Within ML-r2SCAN meta-GGA, Rb<sub>3</sub>TcN<sub>3</sub> [P2<sub>1</sub>/c] is found to have a static dielectric constant of 10.
A dilute Pd solute in Mo [Im-3m] was studied in ML-r2SCAN meta-GGA, where its E<sub>sol</sub> relative to the pure solute element equals 1.0 eV.
Within ML-r2SCAN+rVV10 with HSE06 band edges, cubic MgAu(110) deposited on cubic gallium antimonide (100) (remark: this method failed a lab check) is found to have an electron Schottky barrier of 0.6 eV.
Within ML-HSE06 hybrid DFT, K2AgRuF9 [Pn-3] is found to have a predicted energy gap of 1.9 eV.
a (11-1)-oriented Tb<sub>2</sub>Ir<sub>2</sub>Si surface [C2/c] was studied in ML-r2SCAN meta-GGA, where its specific surface energy equals 1.4 J m-2.
Within ML-r2SCAN meta-GGA, Ba<sub>2</sub>Y<sub>8</sub>In [C2/m] is found to have a ΔE<sub>f</sub> of 0.0 eV/atom.
Within ML-r2SCAN+rVV10 with HSE06 band edges, W(110) on Sc2Si2O7(110) (thortveitite structure) is found to have an electron Schottky barrier of 1.7 eV.
C3GaH9 [P-1] was studied in ML-r2SCAN+rVV10 (remark: without LO-TO splitting), where its ω<sub>max</sub>(Γ) equals 3221 cm⁻¹.